ML estimates for materials that may not exist

orthorhombic GdLuAcO3N (#62) | ML-r²SCAN | G-modulus 76 GPa
hexagonal LaGa3Ge3 (#194) | ML-r²SCAN | E_f -0.31 eV/atom
hexagonal Y5MgGa3 (#193), (0001) face | ML-r²SCAN | γ_surf 1.16 J m⁻²
BiPO4 (0001) (P3121)/MoTe2 (0001) (P63/mmc), lattice match 2 | ML-r²SCAN+rVV10 with HSE06 band edges | valence band lineup (BiPO4 measured from MoTe2) -2.43 eV
a-SiO2/a-HfO2 interface with Lu–Eu oxide interlayer (cation ratio 75:25) | ML-r²SCAN (remark: a learned potential made the glass; this method failed a lab check; the HfO2 is largely crystalline) | Vth change -0.302 V
SrZn2As2 (0001) (P-3m1)/BeSe (111)A (F-43m) | ML-r²SCAN+rVV10 with HSE06 band edges | valence band lineup (SrZn2As2 measured from BeSe) 1.10 eV
monoclinic GdHC5O4 (#12) | ML-r²SCAN+U and HSE06 | electronic part of the relative permittivity (εel) 3.43
rhombohedral CsLaTe2 (#166) | ML-r²SCAN | average LTC at room temperature excluding isotope scattering, from r2SCAN Boltzmann transport calculations 1.93 W m-1 K-1